Surrogate-model predictions

the P-3m1 ZrTe2(0001)/P4/mbm RbAlF4(100) interface was studied in ML-estimated r²SCAN+rVV10 (remark: this method failed a lab check: work of separation), where its work of separation equals 0.2 J/m².

Pm-3m Ni3Si(110) on Fm-3m Ba2MgWO6(110) was studied in ML-estimated r²SCAN+rVV10 (remark: this method failed a lab check: work of separation), where its work of separation equals 1.6 J/m².

Within ML-estimated r²SCAN+rVV10, the Ce(001)/Al-terminated Ti2AlN(0001) interface (remark: this method has passed no lab check, and failed one on pairs that react) is found to have a work of separation of 2.4 J/m².

Within ML-estimated r²SCAN+rVV10, the Pm-3m BaSnO3(110)/F-43m BAs(110) interface is found to have a work of separation of 2.2 J/m².

the Fd-3m LaRu2(100)/F-43m ZnSe(100) interface was studied in ML-estimated r²SCAN+rVV10 (remark: this method failed a lab check: work of separation), where its work of separation equals 2.3 J/m².

the Pm-3m CuAu3(100)/Pm-3m PdCu3(100) interface was studied in ML-estimated r²SCAN+rVV10, where its work of separation equals 3.3 J/m².

the P-6m2 ZrTe(10-11)/I4/mmm In(001) interface was studied in ML-estimated r²SCAN+rVV10, where its work of separation equals 1.9 J/m².

the Fm-3m YB12(111)/Pnnm PtGe2(101) interface was studied in ML-estimated r²SCAN+rVV10, where its work of separation equals 2.4 J/m².

Within ML-estimated r²SCAN+rVV10, the P4_2/nmc ZrO2(100)/R-3c NdAlO3(10-14) interface is found to have a work of separation of 2.1 J/m².

the P6_3/mmc Zr2InN(0001)/Fm-3m Pd(111) interface was studied in ML-estimated r²SCAN+rVV10, where its work of separation equals 5.4 J/m².

the Fm-3m Ir(111)/Fm-3m BaO(100) interface was studied in ML-estimated r²SCAN+rVV10 (remark: this method failed a lab check: work of separation), where its work of separation equals 1 J/m².

Within ML-estimated r²SCAN+rVV10, the CuPd(110)/Ta-terminated tungsten carbide-structured TaN(10−11) interface (remark: this method has passed no lab check, and failed one on pairs that react) is found to have a work of separation of 4.2 J/m².

Within ML-estimated r²SCAN+rVV10, the P4/mmm MnIr(112)/P6_3/mmc Ti3AlC2(0001) interface is found to have a work of separation of 4.6 J/m².

the P-3m1 Tm2O2S(0001)/Fm-3m CaTe(100) interface was studied in ML-estimated r²SCAN+rVV10, where its work of separation equals 0.6 J/m².

Within ML-estimated r²SCAN+rVV10, the Fm-3m Co2MnSi(110)/Pnma SrRuO3(100) interface is found to have a work of separation of 2.5 J/m².

the Fm-3m BaO(100)/Pm-3m KZnF3(100) interface was studied in ML-estimated r²SCAN+rVV10, where its work of separation equals 2.3 J/m².

R-3m LiPb(11-20) on Pnma NiSi(011) was studied in ML-estimated r²SCAN+rVV10, where its work of separation equals 1.5 J/m².

Within ML-estimated r²SCAN+rVV10, the Ibam Ti6Ge5(010)/P6/mmm ThNi2(10-10) interface is found to have a work of separation of 4.1 J/m².

Within ML-estimated r²SCAN+rVV10, the C2/c GdNbO4(110)/Pnma SrCaGe(101) interface is found to have a work of separation of 1.7 J/m².

Within ML-estimated r²SCAN+rVV10, the P6/mmm NbAu2(11-20)/Cmc2_1 ZrGeTe4(010) interface (remark: this method failed a lab check: work of separation) is found to have a work of separation of 1.2 J/m².

the P6_3/mmc MnSb(10-11)/P6_3/mmc Mg(10-10) interface was studied in ML-estimated r²SCAN+rVV10, where its work of separation equals 1.7 J/m².

the P6_3/mmc Ti(0001)/P4/mmm Ba2Nb5O9(001) interface was studied in ML-estimated r²SCAN+rVV10, where its work of separation equals 2.8 J/m².

the P-42_1m BaS3(100)/P4_2/ncm AuI(001) interface was studied in ML-estimated r²SCAN+rVV10, where its work of separation equals 0.2 J/m².

the I4/mcm CoSn2(101)/I4/mmm XeF2(101) interface was studied in ML-estimated r²SCAN+rVV10 (remark: this method failed a lab check: work of separation), where its work of separation equals 1.8 J/m².

the Ba(110)/BeO(11−20) interface was studied in ML-estimated r²SCAN+rVV10 (remark: this method failed a lab check: a work of adhesion's change between two substrates), where its work of separation equals 0.5 J/m².

Within ML-estimated r²SCAN+rVV10, the Ni(111)/B-terminated MgB2(10−14) interface (remark: this method has passed no lab check, and failed one on pairs that react) is found to have a work of separation of 3.2 J/m².

P-3m1 SrMg2Sb2(10-11) on Pnma GaO2H(100) was studied in ML-estimated r²SCAN+rVV10, where its work of separation equals 0.6 J/m².

Within ML-estimated r²SCAN+rVV10, the Ir(001)/MgF2(101) interface (remark: this method failed a lab check: a work of adhesion's change between two substrates) is found to have a work of separation of 0.7 J/m².

Within ML-estimated r²SCAN+rVV10, the Pm-3m Sc3InN(111)/R-3m PtTe(0001) interface is found to have a work of separation of 1.8 J/m².

Within ML-estimated r²SCAN+rVV10, P63/mmc MnAs(10-11) on P42/mnm RuO2(101) is found to have a work of separation of 1.8 J/m².

Within ML-estimated r²SCAN+rVV10, the Pbcn Mo2C(101)/Pm-3m TmAu(100) interface is found to have a work of separation of 3.7 J/m².

the P-42_1c Pd4S(001)/Fm-3m Rb2PbCl6(111) interface was studied in ML-estimated r²SCAN+rVV10 (remark: this method failed a lab check: work of separation), where its work of separation equals 1.4 J/m².